Machine-learning estimates, not calculations

formula & functional & remark & work of separation W_sep [J m-2] \\
\hline
Nb2O5 (100) [C2/c] covered by NbSi2 (0001) [P6_222] & ML-predicted r2SCAN+rVV10 & this method failed a lab check: work of separation & 1.68 \\
Fm-3m KCl(100) on Fd-3m C(111) & ML-predicted r2SCAN+rVV10 & - & 0.38 \\
HgIn (01-12) [R-3m] covered by YRh2 (110) [Fd-3m] & ML-predicted r2SCAN+rVV10 & - & 2.71 \\
C2/m CoGe(110) on Pm-3m ZrRh3(100) & ML-predicted r2SCAN+rVV10 & - & 3.99 \\
P-6m2 NbN(10-11) on P-421m BaTe3(101) & ML-predicted r2SCAN+rVV10 & this method failed a lab check: work of separation & 2.54 \\
MoO2 (010) [P2_1/c] covered by CoAl (100) [Pm-3m] & ML-predicted r2SCAN+rVV10 & - & 2.91 \\
GdAlO3 (100) [Pnma] covered by W (110) [Im-3m] & ML-predicted r2SCAN+rVV10 & this method failed a lab check: work of separation & 2.17 \\
RbHoSe2 (11-20) [R-3m] covered by PtSb (10-11) [P6_3/mmc] & ML-predicted r2SCAN+rVV10 & this method failed a lab check: work of separation & 1.05 \\
P63/mmc PtSn(10-10) on I41/a BaMoO4(001) & ML-predicted r2SCAN+rVV10 & this method failed a lab check: work of separation & 0.48 \\
R-3 Mo3Te4(10-11) on Cmcm TiSi2(010) & ML-predicted r2SCAN+rVV10 & - & 1.68 \\
Ti3SiC2 (0001) [P6_3/mmc] covered by NbRh3 (100) [Pm-3m] & ML-predicted r2SCAN+rVV10 & - & 5.89 \\
P63/mmc Ta2GaC(0001) on Pa-3 SrN2O6(111) & ML-predicted r2SCAN+rVV10 & this method failed a lab check: work of separation & 4.69 \\
Fm-3m LaBi(100) on Fm-3m Th(110) & ML-predicted r2SCAN+rVV10 & - & 1.38 \\
P63/mmc Ti(0001) on F-43m GaSb(111)A & ML-predicted r2SCAN+rVV10 & this method failed a lab check: work of separation & 2.61 \\
TbZn (110) [Pm-3m] covered by HfB2 (10-11) [P6/mmm] & ML-predicted r2SCAN+rVV10 & - & 2.95 \\
Pnna GeAsSe(001) on 4H SiC(11-20) & ML-predicted r2SCAN+rVV10 & - & 0.99 \\
BeO (10-10) [P6_3mc] covered by Al4CO4 (110) [Cmc2_1] & ML-predicted r2SCAN+rVV10 & - & 1.43 \\
PtSn2 (110) [Fm-3m] covered by Ru5Si3 (110) [Pbam] & ML-predicted r2SCAN+rVV10 & - & 2.72 \\
Cu (111) [Fm-3m] covered by Mo3B2 (100) [P4/mbm] & ML-predicted r2SCAN+rVV10 & - & 3.98 \\
Im-3m Mo(110) on I4/mcm Pt3Ge(112) & ML-predicted r2SCAN+rVV10 & - & 4.62 \\
Im-3m W(100) on I4/m Ti4O5(101) & ML-predicted r2SCAN+rVV10 & - & 4.75 \\
CsAu (100) [Pm-3m] covered by Cu3Au (100) [Pm-3m] & ML-predicted r2SCAN+rVV10 & this method failed a lab check: work of separation & 1.5 \\
FeSi (100) [P2_13] covered by LaSe (100) [Fm-3m] & ML-predicted r2SCAN+rVV10 & this method failed a lab check: work of separation & 2.8 \\
Zr2Ni (211) [I4/mcm] covered by LiPd (10-11) [P-6m2] & ML-predicted r2SCAN+rVV10 & - & 2.85 \\
BaTiO3 (100) [Amm2] covered by PbZrO3 (001) [Pbam] & ML-predicted r2SCAN+rVV10 & - & 2.5 \\
CdO (100) [Fm-3m] covered by NdTe (100) [Fm-3m] & ML-predicted r2SCAN+rVV10 & this method failed a lab check: work of separation & 1.52 \\
Fm-3m PrH2(110) on P212121 BaGeO3(001) & ML-predicted r2SCAN+rVV10 & this method failed a lab check: work of separation & 0.94 \\
CaBr2 (010) [Pnnm] covered by Ag (100) [Fm-3m] & ML-predicted r2SCAN+rVV10 & this method failed a lab check: work of separation & 0.4 \\
InGaO3 (0001) [P6_3/mmc] covered by WSe2 (0001) [P6_3/mmc] & ML-predicted r2SCAN+rVV10 & - & 0.26 \\
SrCN2 (01-12) [R-3m] covered by PtP2 (100) [Pa-3] & ML-predicted r2SCAN+rVV10 & - & 0.7 \\
Fm-3m Yb(111) on I4/mcm W5Si3(110) & ML-predicted r2SCAN+rVV10 & - & 2.68 \\
PbTe (100) [Fm-3m] covered by Na2HgO2 (110) [I4/mmm] & ML-predicted r2SCAN+rVV10 & - & 0.48 \\